Machine-learning estimates, not calculations

When vanadium on a lattice site next to Si on a lattice site in cubic diamond (carbon) is calculated with ML-hybrid DFT (HSE06), the pair binding energy for p-type limit, E$_F$ = E$_v$ (energy cost of separating the pair) is -1.13 eV.
We ran estimated HSE06 on As on Si's site next to Se on C's site in 4H-SiC (P63mc) (remark: shallow levels aren't counted) and found that its transition level above valence band (+1/0) is 3.04 eV.
We ran ML-estimated HSE06 on a nearest-neighbor pair of interstitial chromium and antimony replacing a silicon atom in Si-I and found that its binding energy (positive if they attract) (Sb_Si(+1) + Cr_i(0) → Sb_Si–Cr_i(+1)) is 0.08 eV.
We ran ML-predicted HSE06 on interstitial Be beside an extra, interstitial Be atom in monoclinic HfO2 (remark: shallow levels aren't counted) and found that its 0/-2 ionization level above the VBM is 5.42 eV.
When the interstitial Nb atom [0] in GeO2 (α-quartz) is calculated with ML-estimated r2SCAN, the migration energy is 0.94 eV.
We ran ML-estimated HSE06 on Ni on interstitial sites in the +1 charge state in bulk 2H-MoS2 and found that its rate-limiting migration barrier is 0.68 eV.
We ran ML-predicted HSE06 on a complex of substitutional Al on the Si sublattice and Fe substituting for Si in α-quartz SiO2 and found that its binding energy (positive if they attract) (Al_Si(-1) + Fe_Si(-1) → Al_Si–Fe_Si(-2)) is -1.15 eV.
When beryllium substituting for aluminum next to an extra, interstitial cobalt atom in α-Al2O3 (R-3c) is calculated with ML-HSE06, the fixed-charge binding energy (q = +3) is 1.2 eV.
When the Ga-on-Zr substitution immediately neighbouring substitutional I on the O site in Hf0.5Zr0.5O2 in hafnia's polar orthorhombic form, with Hf and Zr in alternate (001) planes is calculated with surrogate HSE06, the binding energy evaluated at mid-gap is 1.42 eV.
When a complex of Y at a site normally held by In and Ni at an interstitial site at nearest-neighbour separation in cubic In2O3 is calculated with ML-HSE06, the binding energy in the neutral charge state is 0.1 eV.